ML-r²SCAN+rVV10 gives a-SiCaBOxNy (Si:Ca:B = 48:31:21, O:N = 92:8) (remark: a learned potential made the glass) a Young's modulus of elasticity of 67 GPa.

ML-r²SCAN+rVV10 gives amorphous Si57Ti20Al14B9 oxide (remark: a learned potential made the glass) a Young's modulus of elasticity of 65 GPa.

ML-r²SCAN+rVV10 gives amorphous Sb30In43Te27 (remark: a learned potential made the glass) a Young's modulus of elasticity of 34.6 GPa.

ML-r²SCAN gives amorphous Ti72Al15Zr13 (remark: a learned potential made the glass; the modulus is about 15% above a fully relaxed glass's) a Young's modulus of elasticity of 96 GPa.

ML-r²SCAN gives amorphous Fe0.4Nb0.2Si0.2P0.2 alloy (remark: a learned potential made the glass; the modulus is about 15% above a fully relaxed glass's) a Young's modulus of elasticity of 168 GPa.

ML-r²SCAN+rVV10 gives a-Hf0.87Te0.13O2 (remark: a learned potential made the glass) a Young's modulus of elasticity of 129 GPa.

ML-r²SCAN gives amorphous B4Co73Fe12Ta11 alloy (remark: a learned potential made the glass; the modulus is about 15% above a fully relaxed glass's) a Young's modulus of elasticity of 164 GPa.

ML-r²SCAN+rVV10 gives amorphous Hf57Ge22W13Si8 oxide (remark: a learned potential made the glass) a Young's modulus of elasticity of 89 GPa.

ML-r²SCAN+rVV10 gives a-Se18Ta29Te53 (remark: a learned potential made the glass) a Young's modulus of elasticity of 31.4 GPa.

ML-r²SCAN+rVV10 gives a-Sb20Si38Te42 (remark: a learned potential made the glass) a Young's modulus of elasticity of 27.1 GPa.

ML-r²SCAN gives amorphous Ta82P18 (remark: a learned potential made the glass; the modulus is about 15% above a fully relaxed glass's) a Young's modulus of elasticity of 180 GPa.

ML-r²SCAN+rVV10 gives a-Ge0.7Mg0.3O1.7 (remark: a learned potential made the glass) a Young's modulus of elasticity of 78 GPa.

ML-r²SCAN+rVV10 gives amorphous Ti60Nb23Ta17 oxide (remark: a learned potential made the glass) a Young's modulus of elasticity of 103 GPa.

ML-r²SCAN+rVV10 gives amorphous Sb25Ge24Zr9Te42 (remark: a learned potential made the glass) a Young's modulus of elasticity of 30.1 GPa.

ML-r²SCAN+rVV10 predicts that a-SiAlBOxNy (Si:Al:B = 37:36:27, O:N = 57:43) (remark: a learned potential made the glass) has a Young's modulus of elasticity of 142 GPa.

ML-r²SCAN+rVV10 gives a-Zr0.86Y0.14O1.93 (remark: a learned potential made the glass) a Young's modulus of elasticity of 138 GPa.

ML-r²SCAN+rVV10 gives a-Zr0.48Ta0.31Ti0.21O2.155 (remark: a learned potential made the glass) a Young's modulus of elasticity of 119 GPa.

ML-r²SCAN+rVV10 predicts that a-SrBOxNy (Sr:B = 87:13, O:N = 84:16) (remark: a learned potential made the glass) has a Young's modulus of elasticity of 49.4 GPa.

ML-r²SCAN+rVV10 gives a-Ba0.75Al0.18Ta0.07O1.195 (remark: a learned potential made the glass) a Young's modulus of elasticity of 46.3 GPa.

ML-r²SCAN+rVV10 predicts that amorphous Hf57Mo43 oxide (remark: a learned potential made the glass) has a Young's modulus of elasticity of 85 GPa.

ML-r²SCAN+rVV10 predicts that a-H31O10Si48W11 (mass density 1.809 g cm⁻³) (remark: a learned potential made the glass) has a Young's modulus of elasticity of 55 GPa.

ML-r²SCAN+rVV10 gives a-SiCaMgOxNy (Si:Ca:Mg = 54:31:15, O:N = 61:39) (remark: a learned potential made the glass) a Young's modulus of elasticity of 113 GPa.

ML-r²SCAN+rVV10 predicts that a-Al0.46Hf0.41Si0.07Zr0.06O1.77 (remark: a learned potential made the glass) has a Young's modulus of elasticity of 146 GPa.

ML-r²SCAN+rVV10 predicts that amorphous Nb61Si19Zr11Ti9 oxide (remark: a learned potential made the glass) has a Young's modulus of elasticity of 73 GPa.

ML-r²SCAN+rVV10 gives a-La0.71Ti0.29O1.645 (remark: a learned potential made the glass) a Young's modulus of elasticity of 87 GPa.

ML-r²SCAN+rVV10 predicts that melt-quenched amorphous SiHfLaOx (Si:Hf:La = 53:34:13) (remark: a learned potential made the glass) has a Young's modulus of elasticity of 84 GPa.

ML-r²SCAN+rVV10 predicts that amorphous Zn41In35Ti24 oxide (remark: a learned potential made the glass) has a Young's modulus of elasticity of 104 GPa.

ML-r²SCAN predicts that amorphous Co6Ni74Si20 alloy (remark: a learned potential made the glass; the modulus is about 15% above a fully relaxed glass's) has a Young's modulus of elasticity of 130 GPa.

ML-r²SCAN+rVV10 predicts that amorphous Ti58Ta42 oxide (remark: a learned potential made the glass) has a Young's modulus of elasticity of 105 GPa.

ML-r²SCAN gives amorphous Co75Y16Si9 (remark: a learned potential made the glass; the modulus is about 15% above a fully relaxed glass's) a Young's modulus of elasticity of 112 GPa.

ML-r²SCAN+rVV10 gives a-Ta0.83In0.17O2.33 (remark: a learned potential made the glass) a Young's modulus of elasticity of 93 GPa.

ML-r²SCAN+rVV10 predicts that amorphous P45C34H15O6 at 2.343 g/cm³ (remark: a learned potential made the glass) has a Young's modulus of elasticity of 148 GPa.